Estimates for ideal, clean interfaces

formula; theory; remark; work of separation [J/m²]
Sr-terminated orthorhombic perovskite-structured SrHfO₃(010) covered by Pd(111); surrogate r2SCAN+rVV10; this method failed a lab check: a work of adhesion's change between two substrates; 1.18
TaP(001) (I4₁md) on top of Lu(10-11) (P6₃/mmc); surrogate r2SCAN+rVV10; -; 4.5
Fm-3m Ni(110) on P42/nmc ZrO2(001); surrogate r2SCAN+rVV10; this method failed a lab check: work of separation; 1.77
SrSn(111) (Cmcm) on top of SrGd₂O₄(100) (Pnma); surrogate r2SCAN+rVV10; this method failed a lab check: work of separation; 0.75
Hf₅Te₄(110) (I4/m) on top of SnTe(110) (Fm-3m); surrogate r2SCAN+rVV10; this method failed a lab check: work of separation; 0.66
DyNiSb(110) (F-43m) on top of AlSb(110) (F-43m); surrogate r2SCAN+rVV10; -; 1.68
Hf(0001) (P6₃/mmc) on top of Ho(10-10) (P6₃/mmc); surrogate r2SCAN+rVV10; -; 3.03
LiPd(0001) (P-6m2) on top of CrB₄(100) (Pnnm); surrogate r2SCAN+rVV10; -; 3.61